These calculated values have been blurred a little, so none is exact.

The predicted p-type Schottky barrier height for a TiSi2(111) (Fddd) contact to cubic La2O3(110) (remark: this method failed a lab check: a barrier's change between two metals on one substrate), using approximate r²SCAN+rVV10 with HSE06 band edges, is about 2.84 eV.
Here the p-type Schottky barrier height for monolayer antimonene on IrO2(110) (remark: the sheet didn't stay whole; this method failed a lab check: a barrier's change between two contacts, against spectra) is given by approximate r²SCAN+rVV10 with HSE06 band edges as about 0.30 eV.
What does approximate r²SCAN with HSE06 band edges give for the p-type Schottky barrier height of YGa6 on GaAs(110) (remark: this method failed its lab check)? 0.5 eV.
For C2/m NbSb2(001) on Cmcm Gd3NbO7(100) (remark: this method failed a lab check: a barrier's change between two metals on one substrate; 4f levels left out), the approximate r²SCAN+rVV10 with HSE06 band edges p-type Schottky barrier height is about 3.35 eV.
